Estimates, from a fitted model

Columns: ML-estimated enthalpy of formation from the elements [eV/atom]; ML-estimated average atomic volume [Å^3]
IrRuBr6 = -0.47 26.7
SmCo0.9Mg0.1O2.982 = -2.7 10.69
Na3NdCl6 = -2.3 25.8
La5P3 = -1.3 27.8
P6_3/mmc FeLaSb3 = -0.59 24.4
HgAs2 = 0.02 24.6
Mn2Te7 = -0.29 30.0
TbO3 = -2.5 12.19
AuKS4O14 = -1.3 14.39
NiC2 = 0.33 8.27
Ni2C2 = 0.16 8.58
Ga4Cu12Se13 = -0.43 20.2
InCo2SbSeO8 = -1.4 12.72
Ni2SiSe4 = -0.46 18.78
P-31m Na3Cl = -0.9 30.2
Pm-3m SiP3 = -0.08 15.93
AsOF = -1.7 16.55
C2 Nd13Ho3O24 = -3.8 16.27
Sm3TaO7 = -3.7 13.94
Zr3Cl7 = -2.0 23.2
Cr3Te2 = -0.23 18.92
Pr3Rb4Cs6Br19 = -2.2 42.5
Ca3S4Ni8 = -0.8 15.05
CuAs0.95P0.05H4O5.5 = -1.1 9.69
NaSbS3 = -0.59 24.6
Y5Rb3F18 = -4.1 15.53
Nb4SiRh = -0.47 16.40
Li0.25Ag0.75Br = -0.8 25.0
KS2 = -0.80 27.5
Mn3NaSbF12 = -2.8 13.59
CdGa = -0.01 20.0